Compound  Method  E$_{c}$ − E$_{F}$ at the interface [eV]
Cr(110) bonded to SiC(10$\bar{1}$0) (4H type)  ML-r2SCAN+rVV10 with HSE06 band edges  1.51
Os(0001) bonded to scheelite-type PbWO$_{4}$(101)  ML-r2SCAN+rVV10 with HSE06 band edges  1.98
Al(111) bonded to wolframite-type InTaO$_{4}$(010)  ML-r2SCAN+rVV10 with HSE06 band edges  1.09
Sb(0001) on MgAl2O4(001) (spinel structure)  ML-r2SCAN+rVV10 with HSE06 band edges  3.76
Mg(0001) bonded to SiO$_{2}$(110) (rutile type)  ML-r2SCAN+rVV10 with HSE06 band edges  2.87
W(110) bonded to BaO-ended cubic perovskite-type BaZrO$_{3}$(001)  ML-r2SCAN+rVV10 with HSE06 band edges  0.88
Hf(0001) bonded to rutile-type SnO$_{2}$(110)  ML-r2SCAN+rVV10 with HSE06 band edges  -0.48
Ni(001) bonded to La-ended X1 oxyorthosilicate-type La$_{2}$SiO$_{5}$(010)  ML-r2SCAN+rVV10 with HSE06 band edges  2.45
AgMg(110) on Si3N4(10−10) (β-silicon nitride structure)  ML-r2SCAN+rVV10 with HSE06 band edges  3.33
Fe(110) on ScPO4(100) (zircon structure)  ML-r2SCAN+rVV10 with HSE06 band edges  2.08
Re(0001) on YOF(0001) (rhombohedral oxyfluoride structure)  ML-r2SCAN+rVV10 with HSE06 band edges  2.97
Os(0001) bonded to M′-fergusonite-type YTaO$_{4}$($\bar{1}$11)  ML-r2SCAN+rVV10 with HSE06 band edges  2.14
Mo(110) bonded to TiO2-ended cubic perovskite-type BaTiO$_{3}$(001)  ML-r2SCAN+rVV10 with HSE06 band edges  -0.02
Ti(0001) on ZnGa2O4(001) (spinel structure)  ML-r2SCAN+rVV10 with HSE06 band edges  0.25
CuZn(110) bonded to Hf-ended orthorhombic perovskite-type SrHfO$_{3}$(010)  ML-r2SCAN+rVV10 with HSE06 band edges  2.62
Pb(111) bonded to SiO$_{2}$(0001) (quartz type)  ML-r2SCAN+rVV10 with HSE06 band edges  1.85
Fe(110) bonded to Si$_{3}$N$_{4}$(0001) (α-silicon nitride type)  ML-r2SCAN+rVV10 with HSE06 band edges  3.73
Ni(111) on Y2Si2O7(111) (thortveitite structure)  ML-r2SCAN+rVV10 with HSE06 band edges  2.54
RuAl(110) on AlF3(10−10) (rhombohedral trifluoride structure)  ML-r2SCAN+rVV10 with HSE06 band edges  2.58
W(110) bonded to sinoite-type Si$_{2}$N$_{2}$O(110)  ML-r2SCAN+rVV10 with HSE06 band edges  3.85
AgMg(110) on SiO2(0001) (quartz structure)  ML-r2SCAN+rVV10 with HSE06 band edges  1.82
K(110) bonded to zircon-type YPO$_{4}$(100)  ML-r2SCAN+rVV10 with HSE06 band edges  2.08
Ni(111) on BN(0001) (layered boron nitride structure)  ML-r2SCAN+rVV10 with HSE06 band edges  3.14
Pd(111) bonded to zircon-type ZrSiO$_{4}$(101)  ML-r2SCAN+rVV10 with HSE06 band edges  3.82
CuAu(101) bonded to Hf-ended orthorhombic perovskite-type SrHfO$_{3}$(101)  ML-r2SCAN+rVV10 with HSE06 band edges  2.90
Cu$_{3}$Au(111) bonded to olivine-type BeAl$_{2}$O$_{4}$(100)  ML-r2SCAN+rVV10 with HSE06 band edges  5.32
Os(0001) bonded to orthorhombic perovskite-type LaInO$_{3}$(010)  ML-r2SCAN+rVV10 with HSE06 band edges  1.82
Zr(0001) on Al2O3(100) (β-gallia structure)  ML-r2SCAN+rVV10 with HSE06 band edges  1.83
Zn(0001) bonded to andalusite-type Al$_{2}$SiO$_{5}$(101)  ML-r2SCAN+rVV10 with HSE06 band edges  2.52
W(110) on BeO(11−20) (wurtzite structure)  ML-r2SCAN+rVV10 with HSE06 band edges  5.04
Y(0001) bonded to rhombohedral trifluoride-type AlF$_{3}$(10$\bar{1}$0)  ML-r2SCAN+rVV10 with HSE06 band edges  2.74
K(110) bonded to matlockite-type LaOCl(001)  ML-r2SCAN+rVV10 with HSE06 band edges  0.33